Approximate values from a learned model for real and hypothetical materials (not calculations):

With ML-r²SCAN, we obtain for amorphous W–Ir–Ti–Ni (75 at.% W, 19 at.% Ir, 4 at.% Ti and 2 at.% Ni) (remark: a learned potential made the glass) a formation energy of 0.2 eV/atom.
With ML-GGA-PBEsol, we obtain for LaCoB4 in Pbam, No. 55 a phonon-limited resistivity at 300 K of 53 μΩ cm.
Calculations on CeNI in R-3m, No. 166 with ML-vdW-DF-cx yield an estimated band gap of 0.7 eV.
With ML-r²SCAN, we obtain for the (10-10) face of Te2P7Pd48 in P-62m, No. 189 a work function of 4.8 eV.